Machine-learning estimates, not calculations

strontium titanium oxide (SrTiO3) (space group I4/mcm, #140), Ta diffusing interstitially, tetragonal, q=+2 by ML-estimated r2SCAN => migration barrier 2.16 eV